Estimates for ideal, clean interfaces

surrogate r2SCAN+rVV10 run on Fd-3m HfMo2(111)/Fd-3m Ti2C(111) interface finished: work of separation (WoS) = 5.74 J m-2